{"formula": "Zn0.375Cd0.625Se/In0.0625Ga0.9375Sb on GaAs(110)", "xc": "ML-HSE06 + SOC", "remark": "this method failed a lab check", "electron barrier from the first layer into the second [eV]": 0.30}
{"formula": "C15H14P2O2", "sg": "P-1", "xc": "ML-r2SCAN+rVV10", "hole mass [m_e]": 9.4}
{"formula": "Ni2CaCu intermetallic", "sg": "#225", "xc": "ML-PBEsol + SOC", "phonon-limited resistivity at 300 K [μΩ cm]": 11.9}
{"formula": "Zn (0001) contact to 1L-GaS", "xc": "ML-r2SCAN+rVV10 with HSE06 band edges", "remark": "this method failed a lab check", "electron barrier [eV]": 0.64}
{"formula": "AgGaSnTe4 (silver gallium tin telluride)", "sg": "#82", "xc": "ML-r2SCAN+rVV10", "mean lattice thermal conductivity with one isotope of each element at 300 K by the Boltzmann equation in r2SCAN [W/(m K)]": 2.22}
{"formula": "Bi2Se3 (bismuth selenide)", "sg": "#12", "case": "tin substitutional on bismuth (Sn_Bi)", "xc": "ML-HSE06", "remark": "further charges may be stable", "transition level above valence band (+1/0) [eV]": 0.62}
{"formula": "Ti2CuAuIn2 intermetallic", "sg": "#71", "case": "(011) facet", "xc": "ML-RPBE", "adsorption energy of H by RPBE [eV]": -0.32}
{"formula": "Eu(BH4)2", "sg": "#60", "xc": "ML-r²SCAN", "electronic permittivity": 3.23}